Provenance: each value below was estimated by a machine-learned model emulating the named method, and none was calculated or measured. Some random noise has been added.

In this work, the defect binding energy (pair and separate parts all uncharged, positive means bound) for the 1NN complex of an interstitial Cl atom with an interstitial Hf atom in bulk hexagonal BN at the ML-estimated HSE06 level is about 4.59 eV.
For reference, the ML-estimated HSE06 binding energy (drop in energy from two distant neutral defects to one neutral pair) for In on the Ga sublattice and interstitial Ti side by side in GaSb (F-43m) is 0.77 eV.
For the W_B substitutional defect immediately neighbouring a single B interstitial in zinc-blende BAs, the ML-estimated HSE06 pair binding energy (neutral charge states, negative if unbound) is about 1.0 eV.
In the case of one Br atom in place of a host O atom next to the Mn interstitial in rutile GeO2 (remark: all defects neutral), the pair binding energy from ML-estimated HSE06 is -0.42 eV.
Going by ML-estimated HSE06, the complex binding energy (sum of the two neutral formation energies minus that of the neutral pair) for a vacant Ti site with Li at a site normally held by Ti as its nearest neighbour in tetragonal SrTiO3 should be about -0.8 eV.
The ML-estimated HSE06 result for the binding energy (drop in energy from two distant neutral defects to one neutral pair) of the Sr_Zr substitutional defect in the first coordination shell of a single Al interstitial in Hf0.5Zr0.5O2 in hafnia's polar orthorhombic form, with Hf and Zr in alternate (001) planes is 5.80 eV.
Within ML-estimated HSE06, the pair binding energy (energy of the isolated neutral defects minus that of the neutral pair) for a single Bi atom replacing O next to Cl at an interstitial site in anatase TiO2 comes to 2.93 eV.
